Machine-learning estimates, not calculations

When LaBO₃(101) on a Ta₃N₅(001) substrate is calculated with surrogate r2SCAN+rVV10, the ideal work of separation is 1.38 J/m^2.

When PdTe(10-10) on a SrZnO₂(100) substrate is calculated with surrogate r2SCAN+rVV10 (remark: this method failed a lab check: work of separation), the ideal work of separation is 0.54 J/m^2.

When MoSi₂(001) on a PtSe₂(0001) substrate is calculated with surrogate r2SCAN+rVV10, the ideal work of separation is 0.92 J/m^2.

When P-62m Pd2Si(10-10) on Cmc21 MoP2(010) is calculated with surrogate r2SCAN+rVV10, the ideal work of separation is 2.14 J/m^2.

We ran surrogate r2SCAN+rVV10 on LaB₆(111) on a BaZnOS(110) substrate (remark: this method failed a lab check: work of separation) and found that its ideal work of separation is 1.23 J/m^2.

We ran surrogate r2SCAN+rVV10 on Ba(110) in contact with LiTaO₃(11−20) (remark: this method failed a lab check: a work of adhesion's change between two substrates) and found that its ideal work of separation is 1.36 J/m^2.

We ran surrogate r2SCAN+rVV10 on TiSi(110) on a MoP(10-10) substrate and found that its ideal work of separation is 2.69 J/m^2.

When Pm-3n Mo3Ga(100) on P-31m CdAs2O6(10-10) is calculated with surrogate r2SCAN+rVV10 (remark: this method failed a lab check: work of separation), the ideal work of separation is 3.61 J/m^2.

We ran surrogate r2SCAN+rVV10 on R3m InSe(0001) on P-3m1 SnSe2(0001) and found that its ideal work of separation is 0.28 J/m^2.

When Ti₃SiC₂(0001) on a Co₂Al₉(101) substrate is calculated with surrogate r2SCAN+rVV10, the ideal work of separation is 4.05 J/m^2.

When Ca(110) on a Hf₅Al₃N(10-10) substrate is calculated with surrogate r2SCAN+rVV10, the ideal work of separation is 1.82 J/m^2.

We ran surrogate r2SCAN+rVV10 on Nb₃Ge(100) on a V₃Sb(111) substrate and found that its ideal work of separation is 4.45 J/m^2.

We ran surrogate r2SCAN+rVV10 on PtGe₂(101) on a TmTl(111) substrate and found that its ideal work of separation is 2.47 J/m^2.

We ran surrogate r2SCAN+rVV10 on Fm-3m Rh(111) on I41/amd YSi2(001) and found that its ideal work of separation is 4.37 J/m^2.

When ThIr₅(10-10) on a Bi₂Se₃(0001) substrate is calculated with surrogate r2SCAN+rVV10 (remark: this method failed a lab check: work of separation), the ideal work of separation is 1.98 J/m^2.

When Cmc21 MoP2(010) on P63/mmc YSF(0001) is calculated with surrogate r2SCAN+rVV10 (remark: this method failed a lab check: work of separation), the ideal work of separation is 0.4 J/m^2.

We ran surrogate r2SCAN+rVV10 on Pd₃B(001) on a SrMg₂Sb₂(10-11) substrate (remark: this method failed a lab check: work of separation) and found that its ideal work of separation is 1.65 J/m^2.

We ran surrogate r2SCAN+rVV10 on AgYTe₂(100) on a CuInO₂(11-20) substrate and found that its ideal work of separation is 1.06 J/m^2.

When R-3m Sb(0001) on Pnma BiF3(100) is calculated with surrogate r2SCAN+rVV10 (remark: this method failed a lab check: work of separation), the ideal work of separation is 0.35 J/m^2.

We ran surrogate r2SCAN+rVV10 on TbHg(111) on a Tm(0001) substrate and found that its ideal work of separation is 2.34 J/m^2.

When SrZn₂P₂(0001) on a SrF₂(110) substrate is calculated with surrogate r2SCAN+rVV10, the ideal work of separation is 0.46 J/m^2.

When P-6m2 WN(10-10) on I-42d CuInSe2(110) is calculated with surrogate r2SCAN+rVV10 (remark: this method failed a lab check: work of separation), the ideal work of separation is 0.41 J/m^2.

We ran surrogate r2SCAN+rVV10 on TiN(100) on a ZrNi₃(10-10) substrate and found that its ideal work of separation is 2.62 J/m^2.

We ran surrogate r2SCAN+rVV10 on ScAlN₂(110) [wurtzite (10-10)] on a MgSiAs₂(110) substrate and found that its ideal work of separation is 1.31 J/m^2.

We ran surrogate r2SCAN+rVV10 on ThNi₂(0001) on a BeSe(100) substrate (remark: this method failed a lab check: work of separation) and found that its ideal work of separation is 1.87 J/m^2.

When TaAs(103) on a TiSi₂(010) (Cmcm) substrate is calculated with surrogate r2SCAN+rVV10, the ideal work of separation is 2.59 J/m^2.

When TbHg(110) on a ScPtSb(110) substrate is calculated with surrogate r2SCAN+rVV10 (remark: this method failed a lab check: work of separation), the ideal work of separation is 2.07 J/m^2.

We ran surrogate r2SCAN+rVV10 on Ce(111) in contact with W-ended W₂B(001) (remark: this method has passed no lab check, and failed one on pairs that react) and found that its ideal work of separation is 3.93 J/m^2.

We ran surrogate r2SCAN+rVV10 on Ni(100) on a CaWO₄(001) substrate (remark: this method failed a lab check: work of separation) and found that its ideal work of separation is 1.21 J/m^2.

We ran surrogate r2SCAN+rVV10 on ScPt(110) on a ZrMo₂(110) substrate and found that its ideal work of separation is 3.38 J/m^2.

We ran surrogate r2SCAN+rVV10 on LaMg₃(100) on a TiSi₂(021) (Cmcm) substrate and found that its ideal work of separation is 2.22 J/m^2.

When Ba₂Nb₅O₉(001) on an YSi(001) substrate is calculated with surrogate r2SCAN+rVV10, the ideal work of separation is 1.48 J/m^2.